Estimates, from a fitted model

Columns: ML-estimated Debye characteristic temperature [K]; ML-estimated volume per atom [Å³]; ML-estimated hardness [gigapascals]; ML-estimated Youngs modulus [GPa]
TmCuBi2 = 160 24 1.54 62
LaCu0.97Sb1.2N0.8 = 254 21 3.82 91
MnS4Nb2 = 339 17.8 5.2 125
HfBeVNbMo = 285 15.8 6.8 160
Fm-3m Ba0.42Sn0.58Se0.2Te0.8 = 171 35 1.12 45.9
YBi2Ir5 = 197 18.0 5.2 145
GeP3N = 389 18.0 6.1 78
Mn0.1Os0.9 = 445 13.9 7.4 596
Pm-3m Ga0.4Pd1.6 = 297 14.5 2.96 162
LaNiB2 = 436 13.9 11.0 173
Pm-3n Sr3Zn13Ir4 = 266 18.0 4.73 100
W5SiGe2 = 368 14.7 10.8 297
Hf0.31Ti0.69 = 294 19.2 2.59 117
Nb5S4 = 377 16.9 7.0 180
VCu2S3 = 275 18.8 2.91 58
VSbMo = 328 17.5 5.4 171
Ce2Fe4Ni2Ge5 = 337 16.0 6.4 153
Ba0.459La0.391Ir4As12 = 305 19.0 8.5 169
B3.9CSi0.1 = 1406 7.8 28.6 427
Si1.1Ta2V2.9 = 398 14.7 13.1 266
ErZn2O2 = 348 13.8 4.82 137
ZnBr = 158 27 0.51 25.3
SmMgGa4 = 326 19.7 4.13 104
P4/nmm Pr0.98B0.162Sb0.648S1.21 = 248 25 2.97 78
PdP4 = 416 17.4 8.0 142
B6Sb2Rh21 = 320 12.7 6.8 217
V0.68Ru1.32 = 416 13.6 4.97 278
P6/mcc Be3In2Ge6O18 = 508 12.4 8.9 152
LiP3Cu5S13 = 285 20 2.60 47.0
DyAsSe = 284 22 3.17 117
Si6SnP9Pd3Rh2 = 416 17.1 9.0 161
C2/c Cs3Sb2 = 105 48 0.92 15.0